ML-r2SCAN predicts that Li6Zn4InPd3 (space group Pc) has a visible light transmission (VLT) through a 10 nm film of 46.9 %.
ML-r2SCAN predicts that TbMgZnIn2 (space group I4mm) has a quasi-static Q_LSPR (−ε1/ε2) at 633 nm of 0.08.
ML-r2SCAN gives Zr2Cu5Zn12 (space group R-3m) a density of 8.01 g/cm3.
ML-r2SCAN shifted to the HSE06 gap predicts that La7O5(SeO3)4N3 (space group P-1) has a zero-frequency electronic birefringence Δn(0) of 0.075.